Estimated by a model fitted to DFT

rutile SnO2 (P42/mnm), nearest-neighbor pair of a Mg_Sn substitution and Ag at a Sn site by estimated HSE06 (remark: shallow levels aren't counted) -> 0/-1 thermodynamic level (from VBM) 1.01 eV
monoclinic ZrO2 (P21/c), W_Zr-Cr_i pair by ML-estimated HSE06 (remark: shallow levels aren't counted) -> +2/+1 level relative to the VBM 3.23 eV
α-quartz SiO2, S at an O site paired with a Sr_Si substitution by surrogate HSE06 -> complex binding energy for total charge 0 3.63 eV
θ-Al2O3, nearest-neighbor pair of substitutional Zr on the Al sublattice and Ca at an Al site by ML-predicted HSE06 (remark: shallow levels aren't counted) -> location of ε(0/-1) above the valence band edge 5.84 eV
monoclinic HfO2 (P21/c), C_i-Li_i complex by ML-HSE06 -> complex binding energy with E_F at the host's own trapped hole's level -0.58 eV
diamond cubic Si, Au_Si-Au_Si complex by ML-predicted HSE06 -> binding energy at E_F = mid-gap 1.57 eV
Cu2O (Pn-3m), interstitial Co atoms, q = +1, cuprite by ML-HSE06 -> migration barrier 0.64 eV
wurtzite AlN, complex of niobium on the aluminum site and a zirconium atom occupying an aluminum site by surrogate HSE06 (remark: shallow levels aren't counted) -> charge transition level (+3/+2) below the conduction band minimum 3.29 eV
4H-SiC, -1 state of Mn interstitial by ML-r2SCAN -> activation energy for migration 2.44 eV
HfZrO4 (Pc), C_Hf-N_O pair, an ordered alloy by ML-predicted HSE06 -> binding energy associated with C_Hf(0) + N_O(+4) → C_Hf–N_O(+4) 3.48 eV
beta-Si3N4, Ca_Si-Hf_Si pair by ML-estimated HSE06 (remark: shallow levels aren't counted) -> transition level above valence band (0/-1) 1.45 eV
cubic GaAs, Cu on Ga's site next to Sc on Ga's site by estimated HSE06 (remark: shallow levels aren't counted) -> transition level above valence band (0/-1) 0.18 eV